# Predictions of a model fitted to DFT for real and hypothetical materials (not simulated directly)

When As on the Ga site (As$_{Ga}$) in NaGaAs (#12) is calculated with ML-r2SCAN with HSE06 band edges (remark: further charges may be stable), the (+1/0) thermodynamic transition level above the valence band edge is 0.30 eV. When a substitutional Al impurity at the Mg site (Al$_{Mg}$) in MgGa$_{2}$Se$_{2}$S$_{2}$ (#166) is calculated with ML-DFT-HSE06 (remark: further charges may be stable), the (+1/0) thermodynamic transition level above the valence band edge is 2.44 eV. We ran ML-r2SCAN with HSE06 band edges on I on O's site in Sr2CaO3 (P-3m1) (remark: further charges may be stable) and found that its (+1/0) thermodynamic transition level above the valence band edge is 4.79 eV. We ran ML-DFT-HSE06 on Ca on Si's site in Li3Ca2Si2AgS8 (C2) (remark: further charges may be stable) and found that its (+1/0) thermodynamic transition level above the valence band edge is 0.35 eV. We ran ML-DD-RSH-CAM on a substitutional W impurity at the Ta site (W$_{Ta}$) in LuTaO$_{4}$ (lutetium tantalate) (#15) (remark: further charges may be stable) and found that its (+1/0) thermodynamic transition level above the valence band edge is 4.21 eV. We ran ML-DFT-HSE06 on a Ga interstitial (Ga$_{i}$) in Ga$_{2}$Al$_{4}$O$_{9}$ (#12) (remark: further charges may be stable) and found that its (+1/0) thermodynamic transition level above the valence band edge is 5.40 eV. We ran ML-DFT-HSE06 on a substitutional Mn impurity at the Ti site (Mn$_{Ti}$) in TiO$_{2}$ (titanium dioxide) (#141) (remark: further charges may be stable) and found that its (+1/0) thermodynamic transition level above the valence band edge is 0.61 eV. When a substitutional Br impurity at the Te site (Br$_{Te}$) in BaTe$_{2}$ (barium ditelluride) (#140) is calculated with ML-DFT-HSE06 (remark: further charges may be stable), the (+1/0) thermodynamic transition level above the valence band edge is 0.11 eV.